Machine-learning estimates, not calculations

With ML-estimated r2SCAN+rVV10, we obtain for hexagonal Tm(10-10) on a body-centered cubic Ta(110) substrate an ideal work of separation (W_sep) of 3.2 J m⁻². With ML-estimated r2SCAN+rVV10, we obtain for I41md NbAs(103) on Pm-3m YPd3(100) an ideal work of separation (W_sep) of 2.7 J m⁻². Calculations on orthorhombic NiSi(011) on a wurtzite-stannite Cu2CdSiS4(010) substrate with ML-estimated r2SCAN+rVV10 (remark: this method failed a lab check: work of separation) yield an ideal work of separation (W_sep) of 1.1 J m⁻². Calculations on cubic TbHg(110) on an orthorhombic BaZnF4(010) substrate with ML-estimated r2SCAN+rVV10 (remark: this method failed a lab check: work of separation) yield an ideal work of separation (W_sep) of 0.9 J m⁻². Calculations on orthorhombic YGe(010) on a body-centered cubic V(110) substrate with ML-estimated r2SCAN+rVV10 yield an ideal work of separation (W_sep) of 3.6 J m⁻². Calculations on D8m W5Si3(110) on a body-centered cubic Li(110) substrate with ML-estimated r2SCAN+rVV10 yield an ideal work of separation (W_sep) of 2.4 J m⁻². With ML-estimated r2SCAN+rVV10, we obtain for Pm-3m HoHg(110) on P-3m1 TiTe2(0001) an ideal work of separation (W_sep) of 1.3 J m⁻². Calculations on tetragonal Nb5Ge3(211) on a tetragonal Ta2Si(101) substrate with ML-estimated r2SCAN+rVV10 yield an ideal work of separation (W_sep) of 3.5 J m⁻². With ML-estimated r2SCAN+rVV10, we obtain for rhombohedral Pt3Te4(0001) on a cubic PtP2(100) substrate (remark: this method failed a lab check: work of separation) an ideal work of separation (W_sep) of 0.8 J m⁻². Calculations on hexagonal NbN(10-10) on a D03 LaMg3(100) substrate with ML-estimated r2SCAN+rVV10 yield an ideal work of separation (W_sep) of 2.4 J m⁻². Calculations on hexagonal Ti2AlC(0001) on a tetragonal MoB(001) substrate with ML-estimated r2SCAN+rVV10 yield an ideal work of separation (W_sep) of 5.3 J m⁻². Calculations on tetragonal Zr3Te(110) on a wurtzite-derived Zn2PN3(100) substrate with ML-estimated r2SCAN+rVV10 (remark: this method failed a lab check: work of separation) yield an ideal work of separation (W_sep) of 3 J m⁻². Calculations on Fm-3m Th(100) on P63/mcm Nb5N6(10-10) with ML-estimated r2SCAN+rVV10 yield an ideal work of separation (W_sep) of 4 J m⁻². Calculations on Fm-3m HfN(100) on Im-3m Ra(110) with ML-estimated r2SCAN+rVV10 yield an ideal work of separation (W_sep) of 0.7 J m⁻². With ML-estimated r2SCAN+rVV10, we obtain for D0a Cu3Al(001) on a rhombohedral ZnSnF6(01-12) substrate (remark: this method failed a lab check: work of separation) an ideal work of separation (W_sep) of 0.6 J m⁻². Calculations on hexagonal Pt2B(10-10) on an orthorhombic MoGe2(100) substrate with ML-estimated r2SCAN+rVV10 yield an ideal work of separation (W_sep) of 3.1 J m⁻². Calculations on B2 TmTl(111) on a B1 NdTe(100) substrate with ML-estimated r2SCAN+rVV10 yield an ideal work of separation (W_sep) of 1.2 J m⁻². Calculations on monoclinic Ni5Ge3(100) on a tetragonal HgCdTe2(001) [zincblende (100)] substrate with ML-estimated r2SCAN+rVV10 (remark: this method failed a lab check: work of separation) yield an ideal work of separation (W_sep) of 1.6 J m⁻². Calculations on hexagonal Li3P(10-10) on an orthorhombic Y3TaO7(110) substrate with ML-estimated r2SCAN+rVV10 yield an ideal work of separation (W_sep) of 1 J m⁻². Calculations on Zn(0001) on CaO(110) (rock salt structure) with ML-estimated r2SCAN+rVV10 (remark: this method failed a lab check: a work of adhesion's change between two substrates) yield a separation work of 1.3 J m⁻². Calculations on hexagonal WC(10-10) on a tetragonal BaTe3(101) substrate with ML-estimated r2SCAN+rVV10 (remark: this method failed a lab check: work of separation) yield an ideal work of separation (W_sep) of 0.9 J m⁻². With ML-estimated r2SCAN+rVV10, we obtain for orthorhombic Y4C5(010) on a tetragonal Ta2Ni(110) substrate an ideal work of separation (W_sep) of 4.2 J m⁻². With ML-estimated r2SCAN+rVV10, we obtain for orthorhombic SrSi6N8(010) on a rhombohedral CaCO3(10-14) substrate an ideal work of separation (W_sep) of 1.6 J m⁻². With ML-estimated r2SCAN+rVV10, we obtain for orthorhombic CoGe2(110) on a B2 PrCd(111) substrate an ideal work of separation (W_sep) of 2.9 J m⁻².